Machine-learning estimates, not calculations

Formula; Method; Remark; W_sep [J/m^2]
Pmmn Cu3Al (021)/P-3m1 Sc2C (01-11); estimated r2SCAN+rVV10; -; 2.5
I-42m Cu2ZnSiTe4(110) on P-3m1 MgI2(0001); estimated r2SCAN+rVV10; -; 0.1
P6/mmm ScB2(10-11) on Cmcm Nb2B3(010); estimated r2SCAN+rVV10; -; 3.4
Pm-3m TiIr3 (110)/I-42m Zr3GeO8 (001); estimated r2SCAN+rVV10; this method failed a lab check: work of separation; 2.2
P4/nmm Ta2Se (001)/P4/mmm TiAl (101); estimated r2SCAN+rVV10; -; 1.2
Fm-3m YP(100) on F-43m TmNiSb(110); estimated r2SCAN+rVV10; this method failed a lab check: work of separation; 1.4
P-6m2 LiPd (0001)/P63/mcm Ti5Si3 (0001); estimated r2SCAN+rVV10; -; 3.8
P63/mmc SrCuAs (0001)/Pm-3m Na3OCl (100); estimated r2SCAN+rVV10; -; 1.1
Pm-3m YbIn (100)/I41/amd Mo2N (001); estimated r2SCAN+rVV10; -; 2.6
I41md NbAs (101)/P-3m1 PtTe2 (0001); estimated r2SCAN+rVV10; -; 1
P-421c Pd4S(100) on P-3m1 Ba5Nb4O15(0001); estimated r2SCAN+rVV10; this method failed a lab check: work of separation; 1.2
P63/mmc Be (0001)/P-3m1 La2O3 (0001); estimated r2SCAN+rVV10; this method failed a lab check: work of separation; 1.4
Im-3m Nb (100)/Cmc21 MoP2 (010); estimated r2SCAN+rVV10; -; 4.6
R-3c Ni3C (10-14)/P42/mnm CoF2 (100); estimated r2SCAN+rVV10; this method failed a lab check: work of separation; 0.9
P-3m1 HfSe2 (0001)/P-3m1 Ba5Nb4O15 (0001); estimated r2SCAN+rVV10; -; 0.4
Fm-3m Cs2SnCl6 (111)/P-3m1 CaZn2P2 (0001); estimated r2SCAN+rVV10; -; 0.3
P-31m PbSb2O6 (10-11)/R-3m NaN3 (01-12); estimated r2SCAN+rVV10; -; 0.7
Cmcm Hf3AlN (001)/P63/mmc Ho (0001); estimated r2SCAN+rVV10; -; 2.9
Cmcm DyCl3 (021)/P-3m1 Cs2PtC2 (10-10); estimated r2SCAN+rVV10; -; 0.4
Cmcm BaPd (010)/R-3m NaRhO2 (0001); estimated r2SCAN+rVV10; this method failed a lab check: work of separation; 0.9
P6/mmm LaCu2 (0001)/Fm-3m TaC (100); estimated r2SCAN+rVV10; -; 2.3
Pb(001) on Li2O(111) (antifluorite structure); estimated r2SCAN+rVV10; this method failed a lab check: a work of adhesion's change between two substrates; 0.3
Fm-3m Ag (100)/I-42d CuGaSe2 (103); estimated r2SCAN+rVV10; this method failed a lab check: work of separation; 1.1
I4/mmm Ca4P2O (001)/Fm-3m ZrO2 (111); estimated r2SCAN+rVV10; -; 0.8
P42/mnm TiO2 (110)/P63mc AlN (0001)A; estimated r2SCAN+rVV10; -; 1.5
Fm-3m Pd(110) on I4/mcm Ir3Si(110); estimated r2SCAN+rVV10; -; 4.4
Fm-3m Pt(111) on P3121 AlAsO4(01-12); estimated r2SCAN+rVV10; this method failed a lab check: work of separation; 1.5
P63/mmc MnAs(10-11) on I4/mmm Gd2BiO2(101); estimated r2SCAN+rVV10; -; 1.4
P21/m ZrTe3 (10-1)/Fm-3m LiCl (100); estimated r2SCAN+rVV10; this method failed a lab check: work of separation; 0.2
Fm-3m Co2FeSi (110)/F-43m GaN (110); estimated r2SCAN+rVV10; this method failed a lab check: work of separation; 2.4
P-6m2 LiPd(10-11) on Fm-3m GeTe(111); estimated r2SCAN+rVV10; this method failed a lab check: work of separation; 1.7
Cmcm YGe3(010) on I4/mcm Co2B(101); estimated r2SCAN+rVV10; -; 3.6